Estimated by a model fitted to DFT

## SiC [F-43m], Re_Si–V_Si pair with charge -2, 3C
ML-r2SCAN results
migration barrier: 3.69 eV

## zinc-blende GaAs, complex of one Be atom in an interstitial position and substitutional Zr on the Ga site at nearest-neighbour separation
ML-estimated HSE06 results
binding energy for E_F pinned at mid-gap: -0.34 eV

## α-quartz SiO2 [P3221], substitutional Sc on the Si site in the first coordination shell of one Al atom in place of a host Si atom
ML-predicted HSE06 results
remark: shallow levels aren't counted
+1/0 level relative to the VBM: 0.51 eV

## silicon, C_Si-Pd_Si complex
surrogate HSE06 results
binding energy associated with C_Si(0) + Pd_Si(-1) → C_Si–Pd_Si(-1): 0.52 eV

## Al2O3 [C2/m], W migration by the interstitial mechanism, θ-phase, charge +3
ML-r2SCAN results
migration energy: 1.63 eV

## baddeleyite-type HfO2, Mg substituting for Hf next to a Ni atom at an interstitial site
ML-HSE06 results
binding energy, neutral complex from neutral partners: 4.88 eV

## ZrO2, B interstitial, q = +1, tetragonal
surrogate r2SCAN results
migration barrier: 1.26 eV

## zinc-blende ZnTe, C occupying one Zn site and the Si-on-Te substitution side by side
ML-HSE06 results
energy lowering upon pairing, C_Zn(+2) + Si_Te(-2) → C_Zn–Si_Te(0): 1.95 eV

## HfSiO4, interstitial Cd [+2], zircon-type
surrogate r2SCAN results
rate-limiting migration barrier: 0.17 eV

## rhombohedral LaAlO3, complex of Li in place of one Al atom and a H atom at an interstitial site
ML-HSE06 results
binding energy (positive if they attract) (Li_Al(-2) + H_i(-1) → Li_Al–H_i(-3)): -0.07 eV

## wurtzite ZnO [P63mc], complex of Ta substituting for Zn and a single Zn vacancy at nearest-neighbour separation
ML-estimated HSE06 results
binding energy (positive if they attract) (Ta_Zn(+3) + v_Zn(-2) → Ta_Zn–v_Zn(+1)): 3.2 eV

## cuprite (Cu2O), Be_Cu substitution next to an extra, interstitial lithium atom
estimated HSE06 results
binding energy with pair and constituents neutral: 0.85 eV

## zircon, ZrSiO4, Ge in place of one Si atom next to a Zr_i interstitial
surrogate HSE06 results
equilibrium binding energy at the valence band's top: 0.24 eV

## wurtzite AlN, complex of Ge on the Al site and a Nb_Al substitution
estimated HSE06 results
binding energy for all-neutral constituents: 1.06 eV

## zinc-blende GaP [F-43m], complex of F replacing a P atom and a Ga vacancy
ML-HSE06 results
remark: shallow levels aren't counted
transition level above valence band (-2/-3): 2.07 eV

## Y3Al5O12, Fe interstitial, q = 0, garnet
ML-predicted r2SCAN results
migration barrier: 0.46 eV

## litharge-type SnO, nearest-neighbour pair of interstitial Na and Nb substituting for Sn
ML-HSE06 results
binding energy with the Fermi level at the conduction band's bottom: -0.18 eV

## wurtzite GaN, Cr at an interstitial site as a nearest neighbour of one Cu atom in an interstitial position
estimated HSE06 results
binding energy of the 0 complex: 1.13 eV

## bixbyite Y2O3, interstitial N directly beside substitutional Lu on the Y site
ML-predicted HSE06 results
remark: shallow levels aren't counted
transition level above valence band (-2/-3): 4.39 eV

## β-Ga2O3, interstitial Al atoms with charge +1
ML-predicted HSE06 results
migration barrier: 1.33 eV

## Au [Fm-3m], vacancy-mediated Ba_Au (V_Au partner), fcc
ML-r2SCAN results
rate-limiting migration barrier: 1.76 eV

## InGaZnO4 [P2/m], interstitial K beside Fe at a Ga site, an ordered alloy
ML-HSE06 results
remark: shallow levels aren't counted
location of ε(+2/+1) above the valence band edge: 0.04 eV

## wurtzite BeO [P63mc], vacancy of O next to interstitial Cl
surrogate HSE06 results
remark: shallow levels aren't counted
position of the +1/0 level above the VBM: 5.94 eV

## C, +2 state of interstitially diffusing W, diamond-cubic
estimated r2SCAN results
rate-limiting migration barrier: 3.42 eV

## YOF [R-3m], Ar in interstitial configuration in the 0 charge state, rhombohedral
surrogate HSE06 results
energy barrier for diffusion (excluding formation): 1.24 eV

## TiO2, 0 state of Co_i, anatase
ML-r2SCAN results
migration energy: 0.71 eV

## c-BN, 1NN complex of the Ti_B substitutional defect with the Be-on-B substitution
surrogate HSE06 results
energy released by the reaction Be_B(-1) + Ti_B(+1) → Be_B–Ti_B(0): 0.86 eV

## hexagonal La2O3, Cl_O + V_O complex [+1]
ML-HSE06 results
rate-limiting migration barrier: 2.68 eV

## bulk 2H-MoS2, complex of an extra K atom between lattice sites and Ge occupying one Mo site at nearest-neighbour separation
ML-HSE06 results
remark: shallow levels aren't counted
transition level above valence band (0/-1): 0.34 eV

## Rh [Fm-3m], vacancy-mediated Nb_Rh (V_Rh partner), fcc
ML-predicted r2SCAN results
migration energy: 1.78 eV

## zinc-blende ZnS [F-43m], Cl at a site normally held by S adjacent to Zr substituting for Zn
ML-HSE06 results
neutral binding energy: 0.4 eV

## rutile SnO2 [P42/mnm], Sb_Sn-Se_O complex
ML-HSE06 results
remark: shallow levels aren't counted
thermodynamic charge transition level (+3/+1) from the valence band: 0.59 eV